Rough figures, taken from calculations and perturbed at random

Compound, Symmetry, System, Functional, Remark, Result
Y2O3, -, "N(O) diffusing via V(O) [-1], bixbyite", approximate r2SCAN, At the highest saddle the closed shell isn't the lowest electronic state, hopping barrier for long-range diffusion (in all three dimensions) 2.38 eV
silicon, -, N_i-N_i pair, approximate HSE06, -, pair binding energy for a Fermi level at the valence band's top 3.52 eV
"zircon, ZrSiO4", -, vacancy of Zr next to interstitial H, approximate HSE06, v_Zr(-4) may not be converged, binding energy (Fermi level at mid-gap) 2.97 eV
Ga2O3, C2/m, "Br on interstitial sites with charge +1, β-phase", approximate r2SCAN, -, energy barrier for diffusion (excluding formation) (along [0 1 0]) 0.05 eV